Output of a DFT surrogate for real and hypothetical materials (not first-principles results)

According to ML-r²SCAN+rVV10, a (102)-oriented surface of rutile-like MnC4N6 (from the bulk band edges) has an ionisation energy of 6.21 eV.
According to ML-HSE06, a (010)-oriented surface of YTaO8Se2 [Cmce] (from the bulk band edges) has an ionisation energy of 7.54 eV.
According to ML-r2SCAN, a (10-11)-oriented surface of Ag2ThAs2 [P-3m1] (from the bulk band edges) has an ionisation energy of 4.35 eV.
At the ML-r²SCAN+rVV10 level, the (0001) surface of LaLiOS [R-3m] (from the bulk band edges) shows an ionisation energy of 4.74 eV.
At the ML-r²SCAN+rVV10 level, a (0001)-oriented surface of Bi2SSe2 [R-3m] (from the bulk band edges) shows an ionisation energy of 5.87 eV.
At the ML-r2SCAN level, a (001)-oriented surface of TaLiO3 [Pnma] (from the bulk band edges) shows an ionisation energy of 7.44 eV.
According to ML-r2SCAN, a (111)-oriented surface of CuBaO2 [Cmcm] (from the bulk band edges) has an ionisation energy of 4.02 eV.
According to ML-HSE06, a (0001)-oriented surface of MnPbF6 [R-3] (from the bulk band edges) has an ionisation energy of 8.93 eV.
At the ML-HSE06 level, a (120)-oriented surface of ZnHg3S4 [Pmn21] (from the bulk band edges) shows an ionisation energy of 6.17 eV.
At the ML-r2SCAN level, the (010) surface of LiAg3O2 [Ibam] (from the bulk band edges) shows an ionisation energy of 5.09 eV.
At the ML-HSE06 level, the (001) surface of PdSc4O8 [Cmmm] (from the bulk band edges) shows an ionisation energy of 6.36 eV.
According to ML-HSE06, the (0001) surface of SrSb2O6 [P-31m] (from the bulk band edges) has an ionisation energy of 6.02 eV.